Surrogate-model predictions

Within estimated HSE06, P substituting for Si paired with substitutional Zr on the Si sublattice in beta-Si3N4 (P63/m) (remark: shallow levels aren't counted) is found to have a thermodynamic charge transition level (-2/-3) from the valence band of 5 eV.

Within surrogate HSE06, a complex of the Hf_O substitutional defect and one Al atom in place of a host Hf atom at nearest-neighbour separation in polar orthorhombic HfO2 is found to have a binding energy (positive if they attract) (Al_Hf(-1) + Hf_O(+2) → Al_Hf–Hf_O(+1)) of 2.22 eV.